Surrogate-model predictions (not first-principles results).

| Compound | Functional | Valence offset (film less substrate) [eV] |
|---|---|---|
| Fm-3m MgSe(100) on Fm-3m PbTe(100) | ML-r2SCAN+rVV10 with HSE06 band edges | -0.84 |
| NaCl-type LiI (100) on trigonal SrMg₂Sb₂ (0001) | ML-r2SCAN+rVV10 with HSE06 band edges | -2.42 |
| tetragonal PtS (101) on monoclinic Ba₂Bi₂O₅ (100) | ML-r2SCAN+rVV10 with HSE06 band edges | 1.18 |
| brownmillerite Ca₂Al₂O₅ (110) on tetragonal MnF₂ (110) | ML-r2SCAN+rVV10 with HSE06 band edges | 0.78 |
| GaSe (0001) (P6₃/mmc) on rhombohedral Al₄C₃ (0001) | ML-r2SCAN+rVV10 with HSE06 band edges | -0.82 |
| cubic PbS (100) on rhombohedral RhF₃ (0001) | ML-r2SCAN+rVV10 with HSE06 band edges | 1.82 |
| R-3m Cs2O(10-14) on P-3m1 SrMg2Sb2(0001) | ML-r2SCAN+rVV10 with HSE06 band edges | -1.27 |
| Fm-3m BaO(100) on I4/mmm Ca4Sb2O(001) | ML-r2SCAN+rVV10 with HSE06 band edges | -2.64 |